- amorphous Si71Al21Sc8 oxynitride with 30% N: ML-r2SCAN (remark: a learned potential made the glass) formation energy -2.4 eV per atom
- TiScSe3 (#12): ML-r2SCAN bulk modulus B0 61 GPa